These calculated values have been blurred a little, so none is exact.

The approximate DFT-r2SCAN prediction for the migration energy along [1 2 1̄] of diffusion of interstitial boron in rhombohedral lithium tantalate (R3c, +3 charge state) is 1.7 eV.
Q: What is the approximate DFT-r2SCAN migration energy along [0 1 0] for diffusion of interstitial lanthanum in θ-alumina (C2/m, +3 charge state)? A: 1.38 eV.
The table lists the approximate DFT-r2SCAN migration barrier in the (0 0 1) plane for diffusion of interstitial gold in 4H-silicon carbide (P6₃mc, +1 charge state) as 0.92 eV.
Next is diffusion of interstitial potassium in 3C-silicon carbide (F4̄3m, +1 charge state, unpaired electrons: 2) (remark: If the spin changes on the way, to 0 unpaired electrons, the barrier in r2SCAN could be as low as 1.42 eV; If the spin changes on the way, to 0 unpaired electrons, the barrier in HSE06 could be as low as 1.24 eV), where approximate DFT-HSE06 puts the ΔEm for 3D migration at about 1.62 eV.
For Ru migration by the interstitial mechanism in YF3 (Pnma, orthorhombic, charge +1, unpaired electrons: 1), the approximate DFT-HSE06 migration energy along [0 1 0] is 1.8 eV.
The approximate DFT-r2SCAN result for the migration barrier in the (0 0 1) plane of diffusion of interstitial sulfur in rhombohedral yttrium oxyfluoride (R3̄m, +2 charge state) (remark: In r2SCAN a form with the displaced host atom further from the guest, or the host further rearranged, lies up to 0.6 eV below the lowest compact form; In r2SCAN the search met a form with two or more host atoms on other elements' sites, 2.3 eV under the path's top) is about 1.6 eV.
In approximate DFT-r2SCAN, the ΔEm for 3D migration associated with Mo migration by the interstitial mechanism in C (Fd-3m, diamond-cubic, charge 0) (remark: At the highest saddle the closed shell isn't the lowest electronic state) is 4.07 eV.
Result for diffusion of interstitial arsenic in α-quartz silica (P3₂21, +1 charge state, unpaired electrons: 2) (remark: The lowest form's or the saddle's largest moves, in the smaller cell and then in HSE06, add up to over 0.8 Å, so HSE06's value is less sure), approximate DFT-HSE06 level, migration energy along [0 0 1]: 0.15 eV.
The predicted migration energy along [0 0 1] for diffusion of interstitial aluminum in rutile tin dioxide (P4₂/mnm, +3 charge state), using approximate DFT-r2SCAN, is about 0.0 eV.
Q: What is the approximate DFT-HSE06 ΔEm for 3D migration for H migration by the interstitial mechanism in Sc2O3 (Ia-3, bixbyite, charge -1)? A: 1.31 eV.
Estimated migration energy along [0 0 1] for diffusion of interstitial chlorine in rutile germanium dioxide (P4₂/mnm, +1 charge state) (approximate DFT-r2SCAN): 0.6 eV.
For the migration energy along [0 0 1] of diffusion of interstitial fluorine in gallium nitride (-1 charge state), approximate DFT-r2SCAN yields about 2.3 eV.
